Estimates, from a fitted model

Columns: ML-estimated highest zone-centre phonon frequency [cm⁻¹]; ML-estimated linear coefficient of thermal expansion [ppm/°C]
LiV14S2: 490, 9.4
YTaB₄: 840, 6.6
Zr₁.₀₁₀₄Hf₀.₀₀₉₇Si₀.₉₇₀₉P₀.₀₀₂₉C₀.₀₀₄₄O₄: 1000, 3.5
Eu₂SeO₆: 780, 10.0
Cu₂TeS₃: 370, 12.6
Mg3TeSe2 (Immm): 300, 8.1
F₂ (#194): 1100, 43.2
SmGaSbAs: 220, 11.9
AgNd₂Zr₆: 190, 9.7
RbCsPdO₂: 550, 22.0